Values estimated by a neural network

crystal, symmetry, theory, remark, result
AsNd5Se4, Immm, ML-r2SCAN+rVV10, without LO-TO splitting, highest zone-center phonon frequency 204 cm-1
Al2Au3PtSr4Ti, Amm2, ML-r2SCAN meta-GGA, -, formation energy -0.68 eV/atom